Task: estimate the ML-DFT (r2SCAN) result for amorphous Si92Co8 oxide (remark: a learned potential made the glass).
Answer: static dielectric constant 4.0

Task: estimate the ML-r2SCAN, from the Fermi surface result for Ti2Zn2Al (space group P4/m, No. 83).
Answer: average plasma frequency 2.9 eV

Q: What does ML-HSE06 with spin–orbit coupling give for GaAs/Hg0.125Zn0.3125Mg0.5625Se, coherently strained to (001)-oriented In0.625Al0.375As (remark: this method failed a lab check)?
A: The VBO (GaAs relative to Hg0.125Zn0.3125Mg0.5625Se) is 1.3 eV.

Task: estimate the ML-RPBE result for a (10-10) slab of CaRu3B2 (space group P6/mmm, No. 191).
Answer: DFT (RPBE) adsorption energy for O* -1.3 eV